Formula; Space group; Case; Theory; Result
Co₄GeSi₇; P4̄3m; Ge–Co exchange defect, charge: 0; ML-r2SCAN; total energy change on exchanging the positions of two nearby atoms 2.60 eV
monolayer α-In2Se3 (tetrahedral In down) on Cd(10-10); -; -; ML-r2SCAN+rVV10; unrelaxed work of adhesion 0.32 J/m2